Estimates for ideal, clean interfaces

crystal & method & remark & ideal work of separation [J m-2] \\
\hline
TaP(001) [I4$_1$md] on top of GeTe(11-20) [R3m] & ML-r²SCAN+rVV10 & this method failed a lab check: work of separation & 2.7 \\
Fm-3m Au(110) on F-43m LiZnP(110) & ML-r²SCAN+rVV10 & this method failed a lab check: work of separation & 1.7 \\
HfTe$_5$(021) [Cmcm] on top of Li$_3$Sb(110) [Fm-3m] & ML-r²SCAN+rVV10 & this method failed a lab check: work of separation & 0.6 \\
Ir(111)/V-terminated cubic perovskite-type SrVO$_3$(001) stack & ML-r²SCAN+rVV10 & this method has passed no lab check, and failed one on pairs that react & 1.8 \\